cubic ordered Ga₀.₈₇₅In₀.₁₂₅Sb in F-43m, No. 216, at 300 K by ML-r2SCAN+rVV10 -> percentage contribution of four-phonon processes to the scattering of heat-carrying phonons 17.4
orthorhombic Li₃SbN₂ in Ibam, No. 72, at 300 K by ML-r²SCAN -> percentage contribution of four-phonon processes to the scattering of heat-carrying phonons 7.2
orthorhombic CsAgZrTe₃ in Cmcm, No. 63, at 300 K by ML-r2SCAN+rVV10 -> percentage contribution of four-phonon processes to the scattering of heat-carrying phonons 11.8
CsGeAsSe in P3m1, at 300 K by ML-r2SCAN+rVV10 -> percentage contribution of four-phonon processes to the scattering of heat-carrying phonons 16.0
monoclinic BiYSe₃ in P2₁/m, No. 11, at 300 K by ML-r2SCAN+rVV10 -> percentage contribution of four-phonon processes to the scattering of heat-carrying phonons 7.5
orthorhombic Y₂CdS₄ in Pnma, No. 62, at 300 K by ML-r²SCAN -> percentage contribution of four-phonon processes to the scattering of heat-carrying phonons 10.0
Sr5In2Te2S6 in P-3m1, at 300 K by ML-r2SCAN+rVV10 -> percentage contribution of four-phonon processes to the scattering of heat-carrying phonons 8.3
orthorhombic ZnInCrS₄ in Imma, No. 74, at 300 K by ML-r²SCAN -> percentage contribution of four-phonon processes to the scattering of heat-carrying phonons 6.7
trigonal BaCa₂Sb₂ in P-3m1, No. 164, at 300 K by ML-r2SCAN+rVV10 -> percentage contribution of four-phonon processes to the scattering of heat-carrying phonons 8.6
tetragonal Cs₄K₂CuSi₂Te₈ in P4₂/mnm, No. 136, at 300 K by ML-r²SCAN -> percentage contribution of four-phonon processes to the scattering of heat-carrying phonons 14.0
Na6Dy2Si2S9 in Pna21, at 300 K by ML-r2SCAN+rVV10 -> percentage contribution of four-phonon processes to the scattering of heat-carrying phonons 13.7
orthorhombic Sr₃YMnCrO₈ in Amm2, No. 38, at 300 K by ML-r2SCAN+U -> percentage contribution of four-phonon processes to the scattering of heat-carrying phonons 9.4